Estimates from a network trained on simulations (not calculations)

We ran ML-r2SCAN with hybrid band edges on amorphous Nd0.6Sc0.4O1.29N0.14 on Ge7Sn (remark: a learned potential made the glass; this method failed a lab check; 4f levels left out) and found that its ΔE_c (Nd0.6Sc0.4O1.29N0.14 relative to Ge7Sn) is 2.73 eV.
We ran ML-r2SCAN+rVV10 with HSE06 band edges on tetragonal MgF2(110) on an orthorhombic LiC(101) substrate and found that its hole barrier from MgF2 into LiC is -4.04 eV.
We ran an ML model of a learned potential on amorphous Si84Sr16 oxide and found that its ρ is 2.58 g cm⁻³.
When Sr4NiBi2 (I-42d) is calculated with ML-r2SCAN+rVV10, the formation enthalpy is -0.69 eV per atom.